Learned estimates of DFT results for materials that may not exist.

Al₆InSb₇ [P6₃, No. 173], Ag interstitial defect; an ML model of the study of a defect (r2SCAN+rVV10, against HSE06's band edges) (remark: further charges may be stable); defect formation energy E_f (EF at midgap, most favorable chemical potentials): 1.32 eV
Ba₃Te₂O₉ [P6₃/mmc, No. 194], substitutional As impurity at the Te site; ML-r2SCAN with HSE06 band edges (remark: further charges may be stable); acceptor ionization energy (−1/0): 1.49 eV